Within ML-r²SCAN+rVV10 with HSE06 band edges, cubic KI(110) covered by tetragonal Ba₂ZrS₄(001) is found to have a valence-band offset (Ba₂ZrS₄ minus KI) of 1.02 eV.